ZnCu2SiTe3S in P21212 by ML-r²SCAN+rVV10 -> predicted aV (lowest direct gap) -2.1 eV
SrRhSbO6 in P312 by ML-r2SCAN meta-GGA -> predicted aV (lowest direct gap) 0.2 eV
ordered Ba3As0.5P1.5 in P21/m by ML-r²SCAN+rVV10 -> predicted aV (lowest direct gap) 0.4 eV
YAsF8 in P21/m by ML-r2SCAN meta-GGA -> predicted aV (lowest direct gap) -0.5 eV
cobalt(III) fluoride in Pmmm by ML-r2SCAN meta-GGA -> predicted aV (lowest direct gap) 0.1 eV
hafnium vanadate in Pa-3 by ML-r2SCAN meta-GGA -> predicted aV (lowest direct gap) -1.8 eV
SrTa2F12 in C2 by ML-r²SCAN+rVV10 -> predicted aV (lowest direct gap) 0.3 eV
PbC2O2N2H6Br2 in P-1 by ML-r²SCAN+rVV10 -> predicted aV (lowest direct gap) 1.7 eV
Ni5Os5Cl18F12 in R-3 by ML-r2SCAN meta-GGA -> predicted aV (lowest direct gap) 0.4 eV
Tl2InGaO6 in R3 by ML-r²SCAN+U -> predicted aV (lowest direct gap) -3.6 eV
Na6Mg2(CO3)4(SeO4) in Fd-3 by ML-r2SCAN meta-GGA -> predicted aV (lowest direct gap) -2.1 eV
SrCuSbSe3 in P21/m by ML-r²SCAN+rVV10 -> predicted aV (lowest direct gap) -3.8 eV
Ca6BiSbN2 in Fm-3m by ML-r²SCAN+rVV10 -> predicted aV (lowest direct gap) 1.3 eV
Sr3GaRhO6 in R-3c by ML-r2SCAN meta-GGA -> predicted aV (lowest direct gap) -5.6 eV
C14H18Ag2Br4N2 in P1 by ML-r²SCAN+rVV10 -> predicted aV (lowest direct gap) 0.4 eV
CsYSe2 in P-3m1 by ML-r2SCAN meta-GGA -> predicted aV (lowest direct gap) 1.3 eV
ZnFe4BiSe2O14 in C2/c by ML-r²SCAN+U -> predicted aV (lowest direct gap) -1.6 eV
SrCoGe2PdO8 in P21/c by ML-r²SCAN+U -> predicted aV (lowest direct gap) 0.7 eV
YPOSe3 in Pc by ML-r²SCAN+rVV10 -> predicted aV (lowest direct gap) 2.1 eV
SrMn6Os3C19N20 in C2/m by ML-r2SCAN meta-GGA -> predicted aV (lowest direct gap) 3.3 eV
CoAl2Se4 in I-42m by ML-r²SCAN+rVV10 -> predicted aV (lowest direct gap) 1.1 eV
Sn2MgSi2O7 in P21/c by ML-r2SCAN meta-GGA -> predicted aV (lowest direct gap) 2.7 eV
copper cadmium germanium sulfide in I-42m by ML-r2SCAN meta-GGA -> predicted aV (lowest direct gap) -3.9 eV
Ag3Ca2(PO4)3 in C2/c by ML-r2SCAN meta-GGA -> predicted aV (lowest direct gap) -0.6 eV
CsCrO2 in R-3m by ML-r²SCAN+U -> predicted aV (lowest direct gap) -0.9 eV
Mg3Cu4(PO4)6 in P-1 by ML-r²SCAN+U -> predicted aV (lowest direct gap) -0.2 eV
disodium selenide in Fm-3m by ML-r²SCAN+rVV10 -> predicted aV (lowest direct gap) -2.9 eV
La4Co3SbO12 in R3m by ML-r²SCAN+U -> predicted aV (lowest direct gap) 1.3 eV
Mg4SbPO in I4mm by ML-r2SCAN meta-GGA -> predicted aV (lowest direct gap) -0.9 eV
KRb3Nd4Pd4O12 in I-4 by ML-r2SCAN meta-GGA (remark: 4f levels left out) -> predicted aV (lowest direct gap) -2.1 eV
Rb2Pr2TaNb7O24 in Cc by ML-r2SCAN meta-GGA (remark: 4f levels left out) -> predicted aV (lowest direct gap) -1.7 eV
LiCdAsO4 in P4/nmm by ML-r²SCAN+rVV10 -> predicted aV (lowest direct gap) -3.4 eV